Output of a DFT surrogate for known or invented materials.

monolayer ZrNCl on Zn(10-10) by ML-r²SCAN+rVV10 with HSE06 band edges (remark: this method failed a lab check) → Schottky barrier Φn 0.21 eV
lithium stannate [No. 12] by ML-r²SCAN → effective mass of electrons 0.46 mₑ
ZnMnSO6 [P312] by ML-r²SCAN → enthalpy of formation -1.56 eV/atom
SnLuIn2 (100) [No. 123] by ML-RPBE → Ead of H using RPBE 0.07 eV
MgZnGe2P4 [Pc] by ML-HSE06 → enthalpy of formation -0.31 eV/atom
Ca2Y2CdSnS7 [No. 4], neutral vacancy on the Cd sublattice (VCd), Cd-rich by ML-r²SCAN → E_f 1.37 eV
Li5ScS4 [Pmmn] by ML-r²SCAN and r²SCAN+rVV10 → low-frequency dielectric constant 7.7
Ti3Se4 [F-43m], (100) surface by ML-r²SCAN → electron work function 4.41 eV
InAlWO6 [P-31c] by ML-r²SCAN → low-frequency dielectric constant 21.8
SrHfO3/KTaO3 interface, (001) orientation, at the in-plane lattice constant of Sr0.5Pb0.5ZrO3 by an ML model of a dielectric-dependent hybrid with spin–orbit coupling (remark: this method failed a lab check) → conduction band offset ΔEc (positive if lower in SrHfO3) -2.38 eV
C8H6BrCl3O (101) [No. 2] by ML-r²SCAN → ionization energy 6.12 eV
Si0.875Ge0.03125Sn0.09375/Si1−xGex (x = 0.25) interface, (001) orientation, at the in-plane lattice constant of Si0.6875Ge0.3125 by ML-HSE06 with spin–orbit coupling (remark: this method failed a lab check) → conduction band offset ΔEc (positive if lower in Si0.875Ge0.03125Sn0.09375) 0.03 eV
film of Cu(001) on SrHfO3(001) (orthorhombic perovskite structure) by ML-r²SCAN+rVV10 with HSE06 band edges → Schottky barrier Φn 2.01 eV
Sr5PtAs2O [No. 14] by ML-r²SCAN+rVV10 → hole effective mass 1.29 mₑ
amorphous Ba67B33 oxide by ML-r²SCAN (remark: a learned potential made the glass) → zero-frequency dielectric constant 13.5
ZrWSe4 [No. 11] by ML-r²SCAN+rVV10 → predicted VBM–CBM gap 0.00 eV
ordered Al0.125Ga1.875PoSe4 (110) [No. 82] by ML-r²SCAN → E_surf 0.31 J/m^2
Ag2ZnGa2S5 (021) [No. 5] by ML-r²SCAN → ionization energy 6.07 eV
Fm-3m Pt(111) on P2/c YTaO4(010) by ML-r²SCAN+rVV10 with HSE06 band edges (remark: this method failed a lab check) → Schottky barrier Φn 1.79 eV
a-Ga30.8Sn7.7O61.5 by ML-r²SCAN+rVV10 (remark: a learned potential made the glass) → E_form -1.94 eV/atom
MgTiNb2O8 [No. 3] by ML-r²SCAN → bulk modulus 168 GPa
Li(110) on CuAlO2(01−12) (delafossite structure) by ML-r²SCAN+rVV10 with HSE06 band edges → Schottky barrier Φn 1.13 eV
CsKAg2HfSe4 [P2] by ML-r²SCAN+rVV10 → hole effective mass 0.93 mₑ
TcFe3 (10-10) [No. 194] by ML-r²SCAN → electron work function 4.60 eV